Estimates, from a fitted model

# ML-estimated direct gap [eV]; ML-estimated melting point T_m [K]
Eu3Ag2Sn2Te0.08Se7.92, 1.9, 1200
SiAgIrO4, 2.4, 1400
NdYO3, 6.1, 2500
BaErSn2S6 (Pmc2_1, #26), 2.1, 1300
Cd0.85Zn0.15O, 2.1, 1500
P0.06As0.94, 1.3, 790
Ga1.63Fe0.37O3 (C2/m, #12), 3.7, 1800
AlZnInSe4, 2.5, 1400
RhSeCl, 1.5, 1100
Sn0.93In0.07S, 1.3, 1000
CdS0.98Se0.02, 2.5, 1700
MnGa4Ni2S10, 1.6, 1200
NaAgSe, 1.3, 1200
ZrRb4Se4 (P-1, #2), 3.2, 1100
ordered ZnTe0.125Se0.875, 2.4, 1700
MnTi2O6, 2.6, 1900
Cd0.9Cu0.1O (Fm-3m, #225), 1.7, 1400
KAlSi, 1.0, 1100
Lu0.7Sn0.3O2, 4.9, 2400